Estimated by a model fitted to DFT

crystal & method & remark & work of separation [J/m²] \\
\hline
P21/m MoTe2(001) on P-3m1 HfTe2(0001) & surrogate r2SCAN+rVV10 & - & 0.28 \\
Pnma Ru₂Si(010) on Pna2₁ ZnSiN₂(010) & surrogate r2SCAN+rVV10 & this method failed a lab check: work of separation & 2.59 \\